These calculated values have been blurred a little, so none is exact

crystal	symmetry	system	theory	remark	result
cubic diamond (C)	-	Si on C's site next to interstitial C	approximate HSE06	-	transition level for +1/0 relative to the VBM 0.97 eV
diamond cubic Si	Fd-3m	Au_Si-N_Si complex	approximate HSE06	-	E(+1/0) − E_VBM 0.64 eV
bixbyite In2O3	-	Zn occupying one In site directly beside Ti at a site normally held by In	approximate HSE06	-	thermodynamic +1/0 level above the valence band 1.06 eV
B1 MgO	-	N on the O sublattice in the first coordination shell of a vacant Mg site	approximate HSE06	N_O–v_Mg can rearrange into a lower defect	position of the +1/-1 level above the VBM 2 eV
monoclinic ZrO2	P21/c	substitutional Sr on the Zr site and the Al_Zr substitutional defect on neighbouring sites	approximate HSE06	the host may rearrange around Al_Zr–Sr_Zr(0); the host may rearrange around Al_Zr–Sr_Zr(-1)	transition level above valence band (0/-1) 0.66 eV
β-Si3N4	P63/m	P on Si's site next to P on Si's site	approximate HSE06	some electrons of P_Si–P_Si(-4) may be the host's own; P_Si–P_Si(-4) may not be converged	thermodynamic charge transition level (-2/-4) from the valence band 5.33 eV
cubic Sc2O3	-	Al occupying one Sc site and a vacancy left by a missing O atom on neighbouring sites	approximate HSE06	-	energy of the 0/-1 transition above the valence band top 5.53 eV
rhombohedral LaAlO3	-	Si occupying one Al site next to F occupying one O site	approximate HSE06	at or just beyond a band edge in HSE06	(+2/0) level measured from the valence band maximum 5.63 eV